Machine-learning estimates, not calculations

Compound & Functional & Remark & Ideal work of separation (W_sep) [J/m²] \\
\hline
fcc Au(110)/trigonal HfS2(0001) junction & ML-estimated r2SCAN+rVV10 & this method failed a lab check: work of separation & 0.7 \\
α-Pt2Si(100)/orthorhombic LiC(011) junction & ML-estimated r2SCAN+rVV10 & this method failed a lab check: work of separation & 1.31 \\